All results below come from a machine-learned surrogate that estimates what the named method would give; none is a calculation or measurement. Some random noise has been added.

The ML-HSE06 hybrid DFT number for the pairwise binding energy of substitutional Ni on the W site next to the H adatom in WSe2 monolayer (remark: all defects neutral) is 1.9 eV.
[ML-HSE06 hybrid DFT] The binding energy Eb (positive if bound) for neutral pair from neutral constituents for a nearest-neighbor Cl_N–B_Ga pair in gallium nitride is 2.42 eV.
For Br substituting for N neighboring Co at an interstitial site (Br(N)–Co(i)) in wurtzite gallium mononitride, the complex binding energy for neutral defects (energy cost of separating the pair) expected from ML-HSE06 hybrid DFT is about 0.6 eV.
With the ML-HSE06 hybrid DFT functional, the pair binding energy for neutral defects (> 0 is attractive) for interstitial Au next to interstitial Nb in Cu2O (Pn-3m) works out to about 2.5 eV.
As for Cr on Ga's site next to O on Sb's site in zinc-blende GaSb (F-43m), the binding energy (positive if they attract) (between neutral defects) with ML-HSE06 hybrid DFT comes out at 0.9 eV.
For interstitial H next to interstitial Na in hexagonal La2O3 (P-3m1), ML-HSE06 hybrid DFT gives the binding energy (positive if they attract) (between neutral defects) as about 0.9 eV.
Note that the ML-HSE06 hybrid DFT pair binding energy for the V_W defect adjacent to an adsorbed Co atom in WS2 monolayer (remark: all defects neutral) is about 4.64 eV.
For the pairing energy for neutral pair from neutral constituents (energy released on pairing) of substitutional Pt on the Ga site paired with substitutional Sb on the As site (Pt_Ga–Sb_As) in CuAu-I ordered In0.5Ga0.5As (chemically ordered alloy), ML-HSE06 hybrid DFT yields 0.3 eV.
When interstitial Cu next to interstitial F in hexagonal La2O3 (P-3m1) is treated with ML-HSE06 hybrid DFT, the binding energy (positive if they attract) (between neutral defects) is 3.41 eV.
For the binding energy (positive if they attract) (between neutral defects) for P on Sr's site next to Zr on Ti's site in tetragonal SrTiO3 (I4/mcm), the ML-HSE06 hybrid DFT value is 0.8 eV.
